Machine-learning estimates, not calculations

* monoclinic ZrO2, single O interstitial adjacent to one Li atom in place of a host Zr atom: ML-predicted HSE06 (remark: shallow levels aren't counted) +1/0 ionization level above the VBM 1.19 eV
* diamond cubic Si, complex of substitutional Bi on the Si sublattice and Pd in place of one Si atom: ML-HSE06 (remark: shallow levels aren't counted) thermodynamic 0/-1 level above the valence band 0.88 eV